Sm<sub>2</sub>Ti<sub>2</sub>O<sub>5</sub>S<sub>2</sub> in No. 139, Nb<sub>Ti</sub> by ML-r2SCAN with HSE06 band edges (remark: further charges may be stable; 4f levels left out) -> (+1/0) donor level above the valence band 1.85 eV